Estimated by a model fitted to DFT

hexagonal YCu5(0001) with a hexagonal CrSb(0001) overlayer was studied in surrogate r2SCAN+rVV10, where its work of separation W_sep equals 2.19 J/m^2.

Within surrogate r2SCAN+rVV10, Fddd TiSi2(111) on Fm-3m Ca(100) is found to have a work of separation W_sep of 1.99 J/m^2.

P6/mmm MgB2(0001) on Fm-3m Cu(111) was studied in surrogate r2SCAN+rVV10, where its work of separation W_sep equals 3.93 J/m^2.

orthorhombic Sn2S3(001) with a rhombohedral CaMgC2O6(21-34) overlayer was studied in surrogate r2SCAN+rVV10, where its work of separation W_sep equals 0.31 J/m^2.

NaCl-type ErAs(100) with an α-W(111) overlayer was studied in surrogate r2SCAN+rVV10, where its work of separation W_sep equals 2.53 J/m^2.

fcc Cu(100) with a B2 NdZn(100) overlayer was studied in surrogate r2SCAN+rVV10, where its work of separation W_sep equals 2.92 J/m^2.

P-6m2 MoC(10-10) on P4/mmm NbIr(100) was studied in surrogate r2SCAN+rVV10, where its work of separation W_sep equals 5.5 J/m^2.

Within surrogate r2SCAN+rVV10, rhombohedral Ca2PI(10-14) with a cubic ZnSe2(110) overlayer is found to have a work of separation W_sep of 1.01 J/m^2.

a film of Rh(001) on Ti-terminated Ti2SC(0001) was studied in surrogate r2SCAN+rVV10 (remark: this method has passed no lab check, and failed one on pairs that react), where its work of separation W_sep equals 6.17 J/m^2.

rhombohedral GaBO3(10-11) with a double perovskite Ca3WO6(10-1) overlayer was studied in surrogate r2SCAN+rVV10, where its work of separation W_sep equals 1.4 J/m^2.

scheelite HfGeO4(001) with a face-centered cubic Rh(100) overlayer was studied in surrogate r2SCAN+rVV10 (remark: this method failed a lab check: work of separation), where its work of separation W_sep equals 1.51 J/m^2.

Within surrogate r2SCAN+rVV10, orthorhombic SrBi2Ta2O9(100) with a tetragonal AlGaAs2(100) [zincblende (110)] overlayer is found to have a work of separation W_sep of 1.34 J/m^2.

Within surrogate r2SCAN+rVV10, cubic RbBr(100) with an orthorhombic CuSe2(010) overlayer (remark: this method failed a lab check: work of separation) is found to have a work of separation W_sep of 0.25 J/m^2.

Within surrogate r2SCAN+rVV10, P213 PtAl(111) on P63/mmc AlTi4N3(0001) is found to have a work of separation W_sep of 4.63 J/m^2.

Within surrogate r2SCAN+rVV10, cubic InSb(111)A with a tetragonal NiF2(100) overlayer is found to have a work of separation W_sep of 0.4 J/m^2.

Within surrogate r2SCAN+rVV10, tetragonal Sm2O2Te(101) with a tetragonal Bi2O2Se(103) overlayer is found to have a work of separation W_sep of 0.94 J/m^2.

Within surrogate r2SCAN+rVV10, tetragonal LaCuOSe(100) with a trigonal GaPO4(10-10) overlayer is found to have a work of separation W_sep of 0.72 J/m^2.

Cd(0001) on VN(001) (rock salt structure) was studied in surrogate r2SCAN+rVV10 (remark: this method has passed no lab check, and failed one on pairs that react), where its work of separation W_sep equals 0.91 J/m^2.

cubic MgPd(110) with a cubic CoSi(100) overlayer was studied in surrogate r2SCAN+rVV10, where its work of separation W_sep equals 2.72 J/m^2.

Os(0001) on CaTiO3(001) (orthorhombic perovskite structure) was studied in surrogate r2SCAN+rVV10 (remark: this method failed a lab check: a work of adhesion's change between two substrates), where its work of separation W_sep equals 1.51 J/m^2.

hexagonal Sc5Ge3(0001) with a cubic AuZn(111) overlayer was studied in surrogate r2SCAN+rVV10, where its work of separation W_sep equals 3.24 J/m^2.

Within surrogate r2SCAN+rVV10, rhombohedral LaAlO3(01-12) with a tetragonal SrTiN2(001) overlayer is found to have a work of separation W_sep of 1.12 J/m^2.

Within surrogate r2SCAN+rVV10, rhombohedral GeSb2Te4(0001) with a B2 NdHg(110) overlayer (remark: this method failed a lab check: work of separation) is found to have a work of separation W_sep of 1.22 J/m^2.

tetragonal PbClF(001) with an orthorhombic BaPd(010) overlayer was studied in surrogate r2SCAN+rVV10 (remark: this method failed a lab check: work of separation), where its work of separation W_sep equals 0.42 J/m^2.